Within ML-r2SCAN+rVV10, bilayer PdTeI (remark: this method failed a lab check) is found to have a work of separation of 0.36 J/m².